{"formula": "amorphous 94.2SiO2-3.7Al2O3-2.1Ta2O5 (mol%)", "xc": "ML-hybrid DFT (HSE06)", "remark": "a learned potential made the glass", "predicted bandgap with tail states [eV]": 5.84}
{"formula": "(111)-oriented Ga₃PtN surface", "sg": "Pm3̄m, #221", "xc": "ML-DFT (r2SCAN)", "work function [eV]": 4.81}
{"formula": "ScTa₃Mn₃Si₃N₃", "sg": "Cm, #8", "xc": "ML-DFT (r2SCAN)", "ωp [eV]": 1.94}
{"formula": "LaAlₓLu₁₋ₓO₃ (x = 0.5)/KNbO₃ interface, coherently strained to (001)-oriented BaZrO₃", "xc": "an ML model of a dielectric-dependent hybrid with spin–orbit coupling", "remark": "this method failed a lab check", "barrier height for holes going from LaAl₀.₅Lu₀.₅O₃ to KNbO₃ [eV]": -0.14}
{"formula": "Pt(001) on TaC(110) (rock salt structure)", "xc": "ML-r2SCAN+rVV10", "remark": "this method failed a lab check", "interface separation energy [J m⁻²]": 4.96}
{"formula": "C₆H₆LaCl₂N₂O", "sg": "Pc, #7", "xc": "ML-r2SCAN and r2SCAN+rVV10", "static k value": 5.72}
{"formula": "amorphous S-Sb-Ge (15 at.% Sb and 11 at.% Ge, balance S)", "xc": "ML-r2SCAN+D3", "remark": "a learned potential made the glass", "predicted band gap excluding tail states [eV]": 1.91}
{"formula": "Na4UTe5", "sg": "I4/m", "xc": "ML-DFT (r2SCAN)", "ΔEf [eV/atom]": -0.98}
{"formula": "Os₃Co–a-SiO₂ interface", "xc": "ML-DFT (r2SCAN)", "remark": "a learned potential made the glass; this method failed a lab check", "EWF [eV]": 4.59}
{"formula": "AgGe₅F₁₂", "sg": "P1̄, #2", "xc": "ML-DFT (r2SCAN)", "me* [mₑ]": 12.3}
{"formula": "Rb₃NaMg₃", "sg": "C2/m, #12", "case": "neutral vacant Na site, Na-rich", "xc": "ML-DFT (r2SCAN)", "formation energy E_f [eV]": 0.44}
{"formula": "amorphous Si65Mg35 oxynitride with 7% N", "xc": "ML-DFT (r2SCAN)", "remark": "a learned potential made the glass", "predicted bandgap with tail states [eV]": 3.83}
{"formula": "In0.3125Ga0.6875As/In0.0625Al0.3125Ga0.625As0.875P0.125 on AlSb(001)", "xc": "ML-HSE06 with spin–orbit coupling", "remark": "this method failed a lab check", "barrier height for electrons going from In₀.₃₁₂₅Ga₀.₆₈₇₅As to In₀.₀₆₂₅Al₀.₃₁₂₅Ga₀.₆₂₅As₀.₈₇₅P₀.₁₂₅ [eV]": 0.43}
{"formula": "KBiO₃ (potassium bismuthate)", "sg": "Pnma, #62", "xc": "ML-r2SCAN+rVV10", "K0 [GPa]": 73}
{"formula": "BaAl₂Se₂S₂", "sg": "R3̄m, #166", "xc": "ML-DFT (r2SCAN)", "shear elastic modulus [GPa]": 14.4}
{"formula": "K2CaPu2O7", "sg": "I4/mmm", "xc": "ML-DFT (r2SCAN)", "ΔEf [eV/atom]": -2.82}